# Predictions of a model fitted to DFT for possibly hypothetical materials

ML-r2SCAN+rVV10 predicts that Ca6MgZnBr4Cl12 [P-1] has a hole mass of 5 m_e. ML-r2SCAN+U predicts that V3O4 [I41/amd] has a hole mass of 4 m_e. ML-r2SCAN+U predicts that Ca2CoSi2O7 [P-421m] has a hole mass of 17 m_e. ML-DFT-r2SCAN predicts that La2ZrS5 [Pnma] has a hole mass of 0.7 m_e.